Q: What does ML-r²SCAN give for MnPdCe in Pnma, orthorhombic?
A: The volume-specific absorption cross-section σ_abs/V of a small sphere in H₂O (700–1350 nm) is 5.24 μm²/μm³.

Task: estimate the ML-r²SCAN result for Sc8O3Nb5 in R-3m, rhombohedral.
Answer: volume-specific absorption cross-section σ_abs/V of a small sphere in H₂O (700–1350 nm) 5.20 μm²/μm³